Estimated by a model fitted to DFT

formula; symmetry; system; functional; remark; result
wurtzite AlN; P63mc; Ta_Al–Zr_Al pair; ML-hybrid DFT (HSE06); shallow levels aren't counted; transition level above valence band (+3/+2) 2.77 eV
polar orthorhombic HfO2; Pca21; Fe_i–Hf_i pair; ML-estimated hybrid DFT (HSE06); -; binding energy (positive if they attract) (Fe_i(+2) + Hf_i(+4) → Fe_i–Hf_i(+6)) -0.96 eV
4H-SiC; -; Cu_C–Y_C pair; ML-estimated hybrid DFT (HSE06); -; binding energy (positive if they attract) (Cu_C(0) + Y_C(0) → Cu_C–Y_C(0)) 1.86 eV
θ-Al2O3; C2/m; As_Al–N_i pair; ML-estimated hybrid DFT (HSE06); -; binding energy (positive if they attract) (Fermi level at the conduction band's bottom) -0.54 eV
monoclinic ZrO2; P21/c; C on O's site next to C on Zr's site; estimated hybrid DFT (HSE06); shallow levels aren't counted; transition level above valence band (+4/+2) 2.72 eV
wurtzite GaN; P63mc; F on N's site next to Na on Ga's site; ML-estimated hybrid DFT (HSE06); -; binding energy (positive if they attract) (F_N(+2) + Na_Ga(-2) → F_N–Na_Ga(0)) 2.99 eV
monoclinic Ga2O3; -; P_Ga–Ga_i pair; ML-hybrid DFT (HSE06); -; binding energy (positive if they attract) (P_Ga(+2) + Ga_i(+1) → P_Ga–Ga_i(+3)) 1.12 eV